Estimates, from a fitted model

# ML-estimated band-gap energy [eV]; ML-estimated bulk modulus [GPa]; ML-estimated volume per atom [Å³/atom]; ML-estimated Young's modulus [GPa]
KLaS$_4$Sn, 2.7, 24.7, 28, 34.1
B$_9$Cu$_2$Fe$_4$H$_3$S$_{21}$, 1.7, 56, 15.9, 69
BrEuO$_3$, 2.8, 50, 15.8, 65
Ag0.42Bi2Te0.06Se2.94, 0.53, 44.2, 28, 43.2
Ga$_{1.98}$Cu$_{0.02}$O$_3$, 4.8, 189, 10.4, 221
CaGd$_2$O$_4$, 5.3, 112, 14.4, 150
Zn$_{0.2}$Mg$_{0.8}$Te, 3.0, 40.4, 32, 36.9
P$_{0.06}$As$_{1.94}$Se$_3$, 1.9, 18.7, 26, 32.0